Machine-learning estimates, not calculations

fcc Pt (100) grown on rock-salt KF (100) was studied in surrogate r2SCAN+rVV10 (remark: this method failed a lab check: work of separation), where its work of separation equals 0.4 J/m². Within surrogate r2SCAN+rVV10, B2 VTc (110) grown on B27-TiB (001) is found to have a work of separation of 4.9 J/m². Within surrogate r2SCAN+rVV10, Fd-3m ScNi2(100) on F-43m ZnS(100) (remark: this method failed a lab check: work of separation) is found to have a work of separation of 2.1 J/m². P-6m2 NbN(10-10) on I41md TaAs(101) was studied in surrogate r2SCAN+rVV10, where its work of separation equals 2.1 J/m². tetragonal PdHg (101) grown on rhombohedral Sr2NBr (10-11) was studied in surrogate r2SCAN+rVV10 (remark: this method failed a lab check: work of separation), where its work of separation equals 0.7 J/m². Within surrogate r2SCAN+rVV10, tetragonal Mo5Si3 (101) grown on cubic ScPt3 (111) is found to have a work of separation of 4.2 J/m². spinel ZnAl2S4 (110) grown on cubic AgBr (110) was studied in surrogate r2SCAN+rVV10, where its work of separation equals 0.6 J/m². R-3c Ni3C(01-12) on R-3m KErTe2(10-14) was studied in surrogate r2SCAN+rVV10 (remark: this method failed a lab check: work of separation), where its work of separation equals 1.9 J/m². Within surrogate r2SCAN+rVV10, Pmmn TaNi3(010) on Pnma ZrGe(110) is found to have a work of separation of 3.7 J/m². tetragonal Zr9S2 (101) grown on cubic Nb3Ge (100) was studied in surrogate r2SCAN+rVV10, where its work of separation equals 3.8 J/m². Within surrogate r2SCAN+rVV10, Pnma Ni2Ge(101) on Cmcm YSi(010) is found to have a work of separation of 2.9 J/m². Within surrogate r2SCAN+rVV10, fcc Ni (110) grown on orthorhombic Mo2C (010) is found to have a work of separation of 4.2 J/m². ZrSi2-type HfGe2 (010) grown on β-NaN3 (01-12) was studied in surrogate r2SCAN+rVV10 (remark: this method failed a lab check: work of separation), where its work of separation equals 0.8 J/m². Within surrogate r2SCAN+rVV10, Fm-3m ScSe(100) on Fm-3m MgSe(100) (remark: this method failed a lab check: work of separation) is found to have a work of separation of 1.1 J/m². Within surrogate r2SCAN+rVV10, cubic PbTe (110) grown on monoclinic Cu2SiS3 (010) is found to have a work of separation of 0.5 J/m². marcasite-type NiSb2 (010) grown on rhombohedral MgTiO3 (10-14) was studied in surrogate r2SCAN+rVV10 (remark: this method failed a lab check: work of separation), where its work of separation equals 0.5 J/m². Within surrogate r2SCAN+rVV10, tetragonal Sn (100) grown on hexagonal Hf (10-10) is found to have a work of separation of 2.8 J/m². orthorhombic ScAlN2 (010) [wurtzite (10-10)] grown on SiO2 (101) (P41212) was studied in surrogate r2SCAN+rVV10, where its work of separation equals 2.9 J/m². Within surrogate r2SCAN+rVV10, orthorhombic La3TaO7 (110) grown on orthorhombic Ag3AsS4 (010) is found to have a work of separation of 0.8 J/m². cubic LaPt2 (111) grown on rhombohedral ZnGeO3 (0001) was studied in surrogate r2SCAN+rVV10 (remark: this method failed a lab check: work of separation), where its work of separation equals 2.2 J/m². Within surrogate r2SCAN+rVV10, bcc K (111) grown on trigonal Sb2Te (0001) is found to have a work of separation of 0.9 J/m². Within surrogate r2SCAN+rVV10, Fm-3m Xe(110) on P63/mmc WS2(0001) is found to have a work of separation of 0.1 J/m². Within surrogate r2SCAN+rVV10, cubic CoSi2 (111) grown on cubic Si (111) (remark: this method failed a lab check: work of separation) is found to have a work of separation of 3.2 J/m². Within surrogate r2SCAN+rVV10, Cmcm Nb2B3(010) on Pm-3m HfRu(110) is found to have a work of separation of 4.5 J/m².